Surrogate-model predictions

{"compound": "rutile SnO₂", "system": "diffusion of interstitial S, q=-2", "method": "surrogate DFT-r2SCAN", "migration barrier [eV]": 0.48}
{"compound": "MgO", "system": "Te_O–Ti_Mg pair", "method": "ML-DFT-HSE06", "binding energy (positive if they attract) (Te_O(0) + Ti_Mg(0) → Te_O–Ti_Mg(0)) [eV]": 0.68}
{"compound": "bixbyite Y₂O₃", "system": "diffusion of interstitial Cl, q=-1", "method": "ML-predicted DFT-r2SCAN", "migration barrier [eV]": 1.69}
{"compound": "zinc-blende GaSb", "space_group": "F-43m", "system": "Li on Ga's site next to interstitial Cl", "method": "ML-estimated DFT-HSE06", "binding energy (positive if they attract) (Fermi level at the conduction band's bottom) [eV]": 0.14}
{"compound": "HfZrO₄", "space_group": "Pc, #7", "system": "W_Zr–Crᵢ pair, atomically ordered alloy", "method": "estimated DFT-HSE06", "remark": "shallow levels aren't counted", "transition level above valence band (-2/-3) [eV]": 5.03}
{"compound": "β-Ga₂O₃", "system": "Mn–vacancy pair moving on the Ga sublattice, q=+1", "method": "ML-predicted DFT-r2SCAN", "migration barrier [eV]": 2.63}
{"compound": "BN", "space_group": "F-43m", "system": "Be on B's site next to P on N's site", "method": "ML-predicted DFT-HSE06", "remark": "shallow levels aren't counted", "transition level above valence band (+1/0) [eV]": 1.08}
{"compound": "3C-SiC", "system": "W–vacancy pair moving on the C sublattice, q=+1", "method": "estimated DFT-r2SCAN", "migration barrier [eV]": 5.35}
{"compound": "bixbyite Sc₂O₃", "system": "diffusion of interstitial Mo, q=+4", "method": "ML-estimated DFT-r2SCAN", "migration barrier [eV]": 2.11}
{"compound": "C", "space_group": "Fd3̄m, #227", "system": "Pt_C–Si_C pair", "method": "ML-estimated DFT-HSE06", "binding energy (positive if they attract) (Pt_C(+1) + Si_C(0) → Pt_C–Si_C(+1)) [eV]": -0.12}
{"compound": "tungstenite (WS₂)", "space_group": "P6₃/mmc, #194", "system": "Na_W–Se_S pair", "method": "surrogate DFT-HSE06", "binding energy (positive if they attract) (Fermi level at the conduction band's bottom) [eV]": -0.07}
{"compound": "Au", "space_group": "Fm-3m", "system": "Sn migration by the vacancy mechanism, fcc, on Au's site, paired with a vacancy of Au", "method": "ML-predicted DFT-r2SCAN", "migration barrier [eV]": 0.85}
{"compound": "rhombohedral LaAlO₃", "system": "diffusion of interstitial Au, q=+2", "method": "estimated DFT-r2SCAN", "migration barrier [eV]": 1.85}
{"compound": "monoclinic ZrO2", "space_group": "P21/c", "system": "Al on Zr's site next to In on Zr's site", "method": "ML-predicted DFT-HSE06", "binding energy (positive if they attract) (Al_Zr(0) + In_Zr(0) → Al_Zr–In_Zr(0)) [eV]": 1.53}
{"compound": "GaN", "system": "O_N–Cᵢ pair", "method": "ML-predicted DFT-HSE06", "binding energy (positive if they attract) (O_N(+1) + C_i(+2) → O_N–C_i(+3)) [eV]": -1.36}
{"compound": "zinc-blende SiGe", "space_group": "F4̄3m, #216", "system": "Be_Ge–C_Si pair, atomically ordered alloy", "method": "surrogate DFT-HSE06", "binding energy (positive if they attract) (between neutral defects) [eV]": -0.07}
{"compound": "zinc-blende GaAs", "space_group": "F-43m", "system": "Be on Ga's site next to Y on Ga's site", "method": "surrogate DFT-HSE06", "binding energy (positive if they attract) (between neutral defects) [eV]": 0.13}
{"compound": "cubic In₂O₃", "system": "Cl_O–Te_O pair", "method": "ML-estimated DFT-HSE06", "remark": "shallow levels aren't counted", "transition level above valence band (+5/+3) [eV]": 0.51}
{"compound": "cuprite (Cu₂O)", "system": "C_Cu–V_O pair", "method": "ML-estimated DFT-HSE06", "remark": "shallow levels aren't counted", "transition level above valence band (+1/0) [eV]": 1.12}
{"compound": "Si", "space_group": "Fd-3m", "system": "C migration by the vacancy mechanism, diamond-cubic, on Si's site, paired with a vacancy of Si, charge 0", "method": "surrogate DFT-HSE06", "migration barrier [eV]": 2.75}
{"compound": "TaN", "space_group": "P-6m2", "system": "K migration by the vacancy mechanism, WC-type, on N's site, paired with a vacancy of N", "method": "ML-predicted DFT-r2SCAN", "migration barrier [eV]": 4.29}
{"compound": "Ge", "system": "Bi_Ge–Cᵢ pair", "method": "ML-estimated DFT-HSE06", "binding energy (positive if they attract) (between neutral defects) [eV]": 0.69}
{"compound": "alpha-quartz SiO2", "space_group": "P3221", "system": "Cd on Si's site next to a vacancy of O", "method": "ML-DFT-HSE06", "remark": "shallow levels aren't counted", "transition level above valence band (+2/+1) [eV]": 0.21}
{"compound": "wurtzite AlN", "space_group": "P63mc", "system": "O on N's site next to interstitial Na", "method": "estimated DFT-HSE06", "binding energy (positive if they attract) (O_N(+1) + Na_i(+1) → O_N–Na_i(+2)) [eV]": -0.67}
{"compound": "α-SnO", "space_group": "P4/nmm", "system": "Fe on Sn's site next to K on Sn's site", "method": "surrogate DFT-HSE06", "binding energy (positive if they attract) (Fe_Sn(+1) + K_Sn(-1) → Fe_Sn–K_Sn(0)) [eV]": 0.39}
{"compound": "2H-WSe₂", "space_group": "P6₃/mmc, #194", "system": "Ca_W–O_Se pair", "method": "estimated DFT-HSE06", "remark": "shallow levels aren't counted", "transition level above valence band (0/-1) [eV]": 0.4}
{"compound": "ZnO", "system": "F_O–Crᵢ pair", "method": "ML-predicted DFT-HSE06", "remark": "shallow levels aren't counted", "transition level above valence band (+2/+1) [eV]": 1.74}
{"compound": "ZnSe", "system": "diffusion of interstitial Au, q=+1", "method": "estimated DFT-r2SCAN", "migration barrier [eV]": 0.49}
{"compound": "HfO₂", "space_group": "Pca2₁, #29", "system": "C_O–Naᵢ pair", "method": "ML-estimated DFT-HSE06", "binding energy (positive if they attract) (C_O(-2) + Na_i(+1) → C_O–Na_i(-1)) [eV]": 0.71}
{"compound": "InP", "system": "Al_In–Nᵢ pair", "method": "ML-predicted DFT-HSE06", "remark": "shallow levels aren't counted", "transition level above valence band (+1/0) [eV]": 0.55}
{"compound": "β-Si3N4", "space_group": "P63/m", "system": "Na on Si's site next to a vacancy of Si", "method": "ML-estimated DFT-HSE06", "remark": "shallow levels aren't counted", "transition level above valence band (+1/0) [eV]": 0.71}
{"compound": "2H-MoS₂", "space_group": "P6₃/mmc, #194", "system": "Re_Mo–Liᵢ pair", "method": "ML-estimated DFT-HSE06", "binding energy (positive if they attract) (between neutral defects) [eV]": -0.05}